ML-r2SCAN+rVV10 gives TaBi15Ba24O64 (R3m, #160) (remark: without LO-TO splitting) a highest phonon wavenumber at q = 0 (without LO–TO splitting) of 713 cm^-1.

ML-r2SCAN+U predicts that Mg3FeRhO6 (R-3c) (remark: without LO-TO splitting) has a highest phonon wavenumber at q = 0 (without LO–TO splitting) of 677 cm^-1.

ML-r2SCAN+rVV10 predicts that Cs2Se2 (Pbam, #55) (remark: without LO-TO splitting) has a highest phonon wavenumber at q = 0 (without LO–TO splitting) of 238 cm^-1.

ML-r2SCAN+U predicts that Co2Li7NaO16 (C2/m, #12) (remark: without LO-TO splitting) has a highest phonon wavenumber at q = 0 (without LO–TO splitting) of 1040 cm^-1.

ML-r2SCAN predicts that SrGeSe2 (Pmc21, #26) (remark: without LO-TO splitting) has a highest phonon wavenumber at q = 0 (without LO–TO splitting) of 253 cm^-1.

ML-r2SCAN predicts that MoInSbO6 (P42nm, #102) (remark: without LO-TO splitting) has a highest phonon wavenumber at q = 0 (without LO–TO splitting) of 767 cm^-1.

ML-r2SCAN gives InMnLa3S7 (P63, #173) (remark: without LO-TO splitting) a highest phonon wavenumber at q = 0 (without LO–TO splitting) of 358 cm^-1.

ML-r2SCAN+rVV10 gives VCr4TlS8 (Cm, #8) (remark: without LO-TO splitting) a highest phonon wavenumber at q = 0 (without LO–TO splitting) of 392 cm^-1.